Surrogate-model predictions

CaPtO3(110)/CaTiO3(100) | ML-r2SCAN+rVV10 | work of separation W_sep: 3.2 J m⁻²